Q: What does ML-r²SCAN+rVV10 give for La<sub>3</sub>CoTe in P6<sub>3</sub>/m (remark: without LO-TO splitting)?
A: The highest Γ-point phonon frequency is 169 1/cm.